formula & symmetry & system & method & remark & result \\
\hline
I4/mcm Mo5Si3(100) on R-3c Al2O3(0001) & - & - & ML-r2SCAN+rVV10 & this method failed a lab check & work of separation 1.84 J/m² \\
monolayer arsenene/Ir(100) interface & - & - & ML-r2SCAN+rVV10 & - & unrelaxed work of separation 2.55 J/m² \\
CdSe(10-10)–Zr3In interface & - & - & ML-DFT (r2SCAN) & - & interface energy -0.52 J/m² \\
Ba2FeCrO5 & Pmma & - & ML-hybrid DFT (HSE06) & - & predicted band gap 2.97 eV \\
N8SnTi2Zr4 & P-3m1 & - & ML-r2SCAN+rVV10 & - & bulk modulus 131 GPa \\
Gd(SeH)Se & R-3 & - & ML-r2SCAN+rVV10 & - & formation energy -1.32 eV per atom \\
Cu4Li2PtS10Tl6 & C2/m & - & ML-DFT (r2SCAN) & - & mean electron effective mass 0.68 electron masses \\
PbO2 & I4/m & (110) surface & ML-DFT (r2SCAN) & - & ionization potential 7.86 eV \\
amorphous SiO2/HfO2 with an oxide layer of 75% C and 25% Ta & - & - & ML-DFT (r2SCAN) & a learned potential made the glass; this method failed a lab check; the HfO2 is largely crystalline & threshold shift -0.512 V \\
NaZn2Cr2O10H3 & C2/m & - & ML-r2SCAN+U & without LO-TO splitting & highest zone-center phonon frequency 3409 cm⁻¹ \\
Ag7Br23Hg7Sn2Te & P21/m & - & ML-r2SCAN+rVV10 & - & bulk modulus 22.2 GPa \\
Rh(111) in contact with YTaO4(010) & - & - & ML-r2SCAN+rVV10 with HSE06 band edges & - & electron barrier 1.51 eV \\